A fitted model's guesses for possibly hypothetical materials (not first-principles results):

When Al<sub>Zn</sub> in Zn<sub>2</sub>Ti<sub>3</sub>O<sub>8</sub> (P4<sub>3</sub>32, no. 212) is calculated with ML-r2SCAN with HSE06 band edges (remark: further charges may be stable), the trap level E<sub>t</sub> − E<sub>v</sub> (0/+1) is 4.1 eV.
We ran ML-r2SCAN with HSE06 band edges on Eu<sub>Hg</sub> in HgBeS<sub>2</sub> (Pna2<sub>1</sub>, no. 33) (remark: further charges may be stable) and found that its trap level E<sub>t</sub> − E<sub>v</sub> (0/+1) is 0.8 eV.